* Bi2ErO4Cl in P4/mmm, point defect Zr(Er): ML-r2SCAN with HSE06 band edges (remark: further charges may be stable; 4f levels left out) ε(+1/0) − E_v 2.43 eV
* NpEu6O12(0001) surface in R-3, from the bulk band edges: ML-DFT-r2SCAN E_vac − E_VBM 5.21 eV
* Ca3Mo7Pd3O27 in P-1: ML-DFT-r2SCAN (remark: without LO-TO splitting) maximum zone-center phonon frequency (no LO-TO splitting) 957 cm⁻¹
* YRh3S6 in P-31c: ML-r2SCAN+rVV10 formation energy from the elements -0.99 eV atom⁻¹
* NbCr6BPt in P4mm: ML-DFT-r2SCAN mean linear CTE at 300 K 9.3 ×10⁻⁶ K⁻¹
* Co6Si2B in P-62m, (11-21) surface: ML-RPBE ΔE_O (RPBE) -0.56 eV
* Sc2ZnGeN4 in I-42m, point defect Vac(Sc): ML-DFT-HSE06 (remark: further charges may be stable) ε(0/-1) − E_v 1.70 eV
* PbBa3S4 in Pmmm: ML-G0W0 with spin-orbit coupling estimated bandgap 2.69 eV
* Ca2CuTeO6 in P21/c: ML-DFT-r2SCAN estimated bandgap 1.14 eV
* samarium pyrogermanate (Sm2Ge2O7) in Fd-3m: ML-r2SCAN+rVV10 modulus of rigidity 117 GPa
* crystalline Sc3Hf on amorphous ZrO2 with 4.5 O/nm² between them: ML-DFT-r2SCAN (remark: a learned potential made the glass; this method failed a lab check) WF_eff 3.43 eV
* As2O5(100) (P212121) with a TiSi2(001) (Cmcm) overlayer: ML-r2SCAN+rVV10 with HSE06 band edges (remark: this method failed a lab check) n-type barrier height -0.08 eV
* Hf3SrBa2O9 in I4: ML-PBE0 static relative permittivity 42.9
* PbSe2 in Pbcn, (110) surface: ML-DFT-r2SCAN surface formation energy 0.21 J/m2
* K3P(10-10) (P63/mmc) with a TiSi(110) (Pnma) overlayer: ML-r2SCAN+rVV10 with HSE06 band edges (remark: this method failed a lab check) n-type barrier height -0.02 eV
* β-Al0.25In0.5Ga1.25O3–β-Al0.5In0.5GaO3 heterointerface (substrate: β-Al1.5In0.25Ga0.25O3(−201)): an ML model of a dielectric-dependent hybrid+SOC (remark: this method failed a lab check) conduction band offset of β-Al0.5In0.5GaO3 with respect to β-Al0.25In0.5Ga1.25O3 0.15 eV